ML-r2SCAN predicts that Sr₂Hf₃O₈ [No. 12] has an electronic dielectric constant of 3.5. ML-HSE06 gives Mg₂ZnH₇WC₁₀N₇ [No. 15] an electronic dielectric constant of 2.8.